Machine-learning estimates, not calculations

At the estimated r2SCAN+rVV10 level, the LaCu2(10-11)/YB4(100) interface shows an ideal work of separation of 2.36 J/m^2. At the estimated r2SCAN+rVV10 level, Cmcm Fe3Al2Si4(010) on P21/m ZrTe3(001) shows an ideal work of separation of 1.42 J/m^2. At the estimated r2SCAN+rVV10 level, the ε-GaSe(0001)/CsHgF3(100) interface shows an ideal work of separation of 0.41 J/m^2. According to estimated r2SCAN+rVV10, P-62m CaAgP(10-10) on Fm-3m ZrO2(111) has an ideal work of separation of 1.07 J/m^2. At the estimated r2SCAN+rVV10 level, Pm-3m Sc3InN(110) on P63/mmc Cr2AlC(10-10) shows an ideal work of separation of 2.26 J/m^2. At the estimated r2SCAN+rVV10 level, the YAg(100)/Ti(10-10) interface shows an ideal work of separation of 2.82 J/m^2. At the estimated r2SCAN+rVV10 level, the ZrSi2(010)/LaZn(110) interface shows an ideal work of separation of 2.66 J/m^2. At the estimated r2SCAN+rVV10 level, the Mo2B(101)/ScGe(111) interface shows an ideal work of separation of 3.24 J/m^2. At the estimated r2SCAN+rVV10 level, the MnGa(001)/VRh3(110) interface shows an ideal work of separation of 4.78 J/m^2. At the estimated r2SCAN+rVV10 level, the SrTl(110)/TbPO4(110) interface (remark: this method failed a lab check: work of separation) shows an ideal work of separation of 0.92 J/m^2. At the estimated r2SCAN+rVV10 level, the YSi(010)/IrO2(100) interface shows an ideal work of separation of 4.97 J/m^2. At the estimated r2SCAN+rVV10 level, the ZnO(0001)A/CdCl2(0001) interface shows an ideal work of separation of 0.74 J/m^2. According to estimated r2SCAN+rVV10, the Pd(100)/CaSO4(010) interface (remark: this method failed a lab check: work of separation) has an ideal work of separation of 0.46 J/m^2. According to estimated r2SCAN+rVV10, the Y2C(10-14)/Ta5B6(010) interface has an ideal work of separation of 3.33 J/m^2. According to estimated r2SCAN+rVV10, R-3m MoB2(10-14) on Fd-3m PrPt2(100) has an ideal work of separation of 3.05 J/m^2. According to estimated r2SCAN+rVV10, the AlInP2(100) [zincblende (110)]/SrHfO3(001) interface has an ideal work of separation of 1.94 J/m^2. According to estimated r2SCAN+rVV10, the PdSi(101)/CoGa(110) interface has an ideal work of separation of 2.74 J/m^2. At the estimated r2SCAN+rVV10 level, the ThP(100)/PtSi(100) interface shows an ideal work of separation of 2.13 J/m^2. At the estimated r2SCAN+rVV10 level, La(001) in contact with TiO2-terminated cubic perovskite-type SrTiO3(001) (remark: this method failed a lab check: a work of adhesion's change between two substrates) shows an ideal work of separation of 2.6 J/m^2. At the estimated r2SCAN+rVV10 level, the hexagonal Co(0001)/MgTe(10-10) interface (remark: this method failed a lab check: work of separation) shows an ideal work of separation of 1.12 J/m^2. At the estimated r2SCAN+rVV10 level, the SrZnO2(001)/ZrSiO4(100) interface shows an ideal work of separation of 2.31 J/m^2. According to estimated r2SCAN+rVV10, the BaNbO3(100)/YCuS2(100) interface (remark: this method failed a lab check: work of separation) has an ideal work of separation of 0.96 J/m^2. According to estimated r2SCAN+rVV10, the Li(110)/La2Pd2O5(100) interface (remark: this method failed a lab check: work of separation) has an ideal work of separation of 1.95 J/m^2. According to estimated r2SCAN+rVV10, the Nb5B6(010)/Rb2CaH4(001) interface (remark: this method failed a lab check: work of separation) has an ideal work of separation of 0.65 J/m^2.